sphalerite ZnTe, (110) facet | ML-r²SCAN+rVV10 | ionization potential 5.39 eV